These calculated values have been blurred a little, so none is exact.

For W Σ3(112) with substitutional Si at the compressed GB site, we find the approximate r²SCAN segregation energy per defect to be about -0.7 eV.
Applied to the Mo Σ5(310) grain boundary with substitutional O at the tight site, approximate HSE06 (Ansatz, on a learned potential's structure, mesh ang: 24) gives the segregation energy per defect as about -2.56 eV.
System: the Cu Σ3(111) GB with O substituting for Cu at the tight site in a 7× supercell; functional: approximate r2SCAN (Ansatz, on a learned potential's structure, coarse mesh); segregation energy per defect: about -0.02 eV.
The table lists the approximate r2SCAN (Ansatz, on a learned potential's structure, mesh ang: 32, spin orbit: True) segregation energy per defect for a Σ3(111) grain boundary in W, second form, with its tight atom taken out as -4.08 eV.
The approximate r²SCAN number for the segregation energy per defect of the O-decorated Cu Σ5(210) grain boundary (one O atom in each of interstitial voids 1, 2 and 3) is -0.62 eV.
The approximate r²SCAN prediction for the segregation energy per defect of a Σ13(510) grain boundary in Cu (second structure) with substitutional S at the tight site is about -1.86 eV.
This section concerns a Σ = 19 (116) tungsten grain boundary with a substitutional chlorine solute on the expanded site, whose segregation energy per defect in approximate r2SCAN (Ansatz, on a learned potential's structure, mesh ang: 24) is about -3.42 eV.
Our approximate LDA (VASP, on a learned potential's structure, mesh ang: 32) estimate of the segregation energy per defect for a Σ3(111) grain boundary in Mo with C in hole 1 is about -2.2 eV.
For the second configuration of the Cu Σ5(310) GB with interstitial C at site 2, the segregation energy per defect at the approximate r2SCAN (Ansatz, on a learned potential's structure, cutoff ev: 600, mesh ang: 56) level of theory is about -0.4 eV.
The approximate r2SCAN (VASP, on a learned potential's structure, cutoff ev: 450, mesh ang: 32, semicore: True) number for the segregation energy per defect of a Σ13(134) grain boundary in Rh with S in hole 3 is -2.56 eV.
The approximate r²SCAN functional places the segregation energy per defect for a Σ3(111) grain boundary in W with its roomy atom taken out and its tight atom taken out at about -3.15 eV.
For the Cu Σ7(123) GB with C substituting for Cu at the compressed site (2× supercell), the approximate r2SCAN (Ansatz, on a learned potential's structure, mesh ang: 32) segregation energy per defect is -0.5 eV.
Q: What is the approximate r2SCAN (Ansatz, relaxing) segregation energy per defect for a Σ5(310) grain boundary in copper with carbon occupying interstice 1 and sulfur replacing the host atom at the spacious site? A: -0.62 eV.
As for the O-doped Ru (20-21) GB (interstitial site 3), the segregation energy per defect with approximate r²SCAN comes out at about -0.58 eV.
The short answer is that the approximate r2SCAN (Ansatz, on a learned potential's structure, mesh ang: 32) segregation energy per defect for a 2-fold supercell of the Σ5(210) copper grain boundary with carbon segregated to interstitial position 2 and the host atom at the spacious site removed is -0.4 eV.
Our approximate r2SCAN (VASP, on a learned potential's structure, cutoff ev: 450, mesh ang: 32) estimate of the segregation energy per defect for a Σ3(112) GB in Cu with S segregated to the large-volume substitutional site is -0.16 eV.
Approximate LDA (VASP) predicts the segregation energy per defect for the Co Σ5(210) grain boundary with B at interstitial site 1 to be -2.60 eV.
